# Values estimated by a neural network for known or invented materials (not calculations)

Within ML-r2SCAN, a (01-11) slab of CaFe2As2 (Ca122) (P-3m1) is found to have a work function of 3.75 eV.
Ni1 Pd2 Se4 (110) (C2/m) was studied in ML-r2SCAN, where its work function equals 5.35 eV.
The (110) surface of Rh5Co4 (I4/mmm) was studied in ML-RPBE, where its RPBE adsorption energy of C equals 1.47 eV.
the Ba0.5Ca0.5Hf0.25Ti0.75O3–CaHfO3 heterointerface, coherently strained to (001)-oriented LaAlO3 was studied in an ML model of a dielectric-dependent hybrid + SOC (remark: this method failed a lab check), where its electron barrier from Ba0.5Ca0.5Hf0.25Ti0.75O3 into CaHfO3 equals 2.70 eV.
Within an ML model of the study of a defect (r2SCAN+rVV10, against HSE06's band edges), the N_i defect in Ag2 Ge1 Hg1 S3 Te1 (Cm) (remark: further charges may be stable) is found to have a formation energy of the defect with the Fermi level at mid-gap, under growth conditions that favour it of 3.30 eV.
Within ML-r2SCAN+U, O2 P1 (110) (Pca21) (from the bulk band edges) is found to have an E_vac − E_VBM of 7.83 eV.
Cs12 F28 Ir3 Mn1 (Immm) was studied in ML-r2SCAN, where its K0 equals 22.4 GPa.
Within an ML model of a dielectric-dependent hybrid + SOC, the Sr0.5Pb0.5Zr0.5Hf0.5O3–NaTaO3 heterointerface, coherently strained to (001)-oriented GdScO3 (remark: this method failed a lab check) is found to have a hole barrier from Sr0.5Pb0.5Zr0.5Hf0.5O3 into NaTaO3 of 1.04 eV.
Cu4 Ga1 Ni2 P8 Sr1 (013) (Amm2) was studied in ML-r2SCAN+rVV10, where its work function equals 4.55 eV.
Within ML-r2SCAN, an amorphous SiO2/HfO2 gate stack with 50% C–50% W oxide dipole layer (remark: a learned potential made the glass; this method failed a lab check; the HfO2 is largely crystalline) is found to have a threshold voltage shift ΔVth of -0.342 V.
PdCu15 (P31) was studied in ML-r2SCAN, where its ΔEf equals 0.00 eV atom⁻¹.
Within ML-G0W0 with spin-orbit coupling, La1 Nb6 O31 Sr12 Ta1 (Pnnm) is found to have a predicted E_gap of 5.27 eV.
Si17.1Ta14O69 glass was studied in ML-r2SCAN (remark: a learned potential made the glass), where its predicted Eg including tail states equals 4.03 eV.
SnIrCl5 (P21) was studied in ML-HSE06, where its predicted E_gap equals 3.25 eV.
a CoSr/a-ZrO2 stack, with 4.5 interfacial O atoms per nm² was studied in ML-r2SCAN (remark: a learned potential made the glass), where its W_sep (unrelaxed) equals 2.90 J m⁻².
Cr5Ir (P4/mmm) was studied in ML-r2SCAN, where its K0 equals 138 GPa.
Dilute-limit P incorporation in Al (aluminum) (P63/mmc) was studied in ML-r2SCAN, where its solution enthalpy referenced to the pure solute element equals 0.66 eV.
amorphous La39Si25P23Ca13 oxide was studied in ML-r2SCAN+rVV10 (remark: a learned potential made the glass), where its mass density equals 4.34 g/cc.
Ca7 Ge3 H3 Li1 (Pnma) (temperature: 300) was studied in ML-r2SCAN, where its direction-averaged phonon thermal conductivity of the isotopically pure crystal at 300 K from the Boltzmann transport equation with r2SCAN equals 1.90 W m-1 K-1.
Within ML-r2SCAN+rVV10, Sr3Bi6B10F48 (P41) is found to have an effective mass (holes) of 14.1 m0.
Ti25.2Si3.9Ta3.6O67.3 glass was studied in ML-r2SCAN+rVV10 (remark: a learned potential made the glass), where its Young's modulus equals 108 GPa.
Within ML-HSE06, Y3AgO6 (P-1) is found to have an ε_inf of 4.59.
I4/m Ba2CaWO6(001) on Pbca HfO2(010) was studied in ML-r2SCAN+rVV10 with HSE06 band edges, where its hole barrier from Ba2CaWO6 into HfO2 equals 0.42 eV.
Within ML-r2SCAN+rVV10, Ni3InTe2 (C2/m) is found to have a K0 of 71 GPa.
Within ML-r2SCAN, quasi-harmonic to first order, Mn1 N3 Y2 (P-3m1) is found to have a r²SCAN orientation-averaged coefficient of linear thermal expansion at 300 K of 9.6 ppm/K.
Ni1 Sc5 Zn4 (P4/mmm) was studied in ML-r2SCAN, where its ΔEf equals -0.42 eV atom⁻¹.
Within ML-r2SCAN, Sc in Pt at 600 K is found to have a Gibbs free energy of grain boundary segregation of -0.15 eV.
As4 Ba2 P4 Sr1 (P-3) was studied in ML-r2SCAN and r2SCAN+rVV10, where its ε_inf equals 8.2.
amorphous Si61Y34Ti5 oxide was studied in ML-r2SCAN (remark: a learned potential made the glass), where its energy of formation per atom equals -3.23 eV atom⁻¹.
The Ni_Sn defect in Mg1 Se3 Sn1 (R-3) was studied in an ML model of the study of a defect (r2SCAN, against HSE06's band edges, with one trapped carrier's self-interaction removed) (remark: further charges may be stable), where its formation energy of the defect with the Fermi level at mid-gap, under growth conditions that favour it equals 0.96 eV.
Ta8GeN2 (C2/m) was studied in ML-r2SCAN, where its G-modulus equals 97 GPa.
Within ML-r2SCAN+rVV10, Al4 Cu3 Sb1 Se6 (R3) (at 300 kelvin) is found to have a lattice thermal conductivity κ_pure of isotopically pure material of 4.3 W m-1 K-1.